| compound | symmetry | method | rigidity modulus [GPa] |
|---|---|---|---|
| BaMg4Au4 | P42/nmc, tetragonal | ML-r2SCAN | 19 |